Estimated by a model fitted to DFT

| compound | symmetry | system | method | result |
|---|---|---|---|---|
| Y3Al5O12 | - | Sn on interstitial sites carrying total charge +4, garnet | ML-HSE06 | migration energy 1.68 eV |
| ZrSiO4 | I41/amd | mobile interstitial Re in charge state +2, zircon-type | ML-predicted r2SCAN | migration barrier 1.29 eV |
| Y2O3 | Ia-3 | P migration by the vacancy mechanism, bixbyite, on Y's site, paired with a vacancy of Y, charge -1 | surrogate r2SCAN | diffusion barrier 2.91 eV |
| SiC | - | Cl_Si with a neighbouring V_Si carrying total charge +1, 4H | ML-estimated HSE06 | migration enthalpy 5.8 eV |
| TiO2 | - | substitutional Te on the O sublattice diffusing with a O vacancy, q = +2, anatase | estimated r2SCAN | rate-limiting migration barrier 2.42 eV |
| GaN | P63mc | Ni hopping via vacancies, wurtzite, on Ga's site, paired with a vacancy of Ga, charge -2 | ML-predicted r2SCAN | energy barrier for diffusion (excluding formation) 2.25 eV |
| zinc-blende GaAs | - | W interstitial in charge state +2 | estimated HSE06 | migration barrier 1.28 eV |
| Cu2O | - | Ti interstitial carrying total charge +4, cuprite | ML-r2SCAN | energy barrier for diffusion (excluding formation) 0.85 eV |
| ZrO2 | - | As in interstitial configuration with charge +5, tetragonal | ML-estimated r2SCAN | migration barrier 2.57 eV |
| rock-salt TiN | - | Re_N-V_N pair | ML-predicted r2SCAN | diffusion barrier 3.86 eV |
| GeO2 | - | interstitially diffusing Mn in charge state +2, rutile | estimated r2SCAN | rate-limiting migration barrier 0.59 eV |
| ZnSe | F-43m | interstitial Mo atom with charge +1, zinc-blende | ML-predicted HSE06 | migration enthalpy 0.96 eV |
| YOF | R-3m | Br atom at an interstitial site in the +3 charge state, rhombohedral | ML-r2SCAN | migration enthalpy 1.85 eV |
| Au | - | Re_Au with a neighbouring V_Au, fcc | surrogate r2SCAN | energy barrier for diffusion (excluding formation) 1.31 eV |
| TiC | Fm-3m | substitutional Nb on the Ti sublattice diffusing with a Ti vacancy, rock-salt | surrogate r2SCAN | rate-limiting migration barrier 5.56 eV |
| wurtzite BeO | - | substitutional Mo on the Be sublattice diffusing with a Be vacancy carrying total charge -2 | surrogate HSE06 | migration barrier 2.41 eV |
| Si2N2O | - | +1 state of W on interstitial sites, orthorhombic | ML-estimated r2SCAN | migration barrier 0.82 eV |
| litharge-type SnO | - | interstitial Cr atom [+1] | surrogate HSE06 | migration barrier 0.63 eV |
| BAs | F-43m | Pt interstitial, q = +1, zinc-blende | ML-predicted r2SCAN | migration energy 1.2 eV |
| bulk 2H-WSe2 | - | diffusing As interstitials in the +1 charge state | ML-predicted HSE06 | migration barrier 0.99 eV |
| SnO2 | P42/mnm | migration of interstitial C, rutile, charge +2 | ML-r2SCAN | activation energy for migration 1.4 eV |